Surrogate-model predictions (not first-principles results).

ML-r2SCAN+rVV10 run on zinc selenide (100)/BaSiN2(010) stack (remark: this method failed a lab check) finished: work of separation = 0.8 J m-2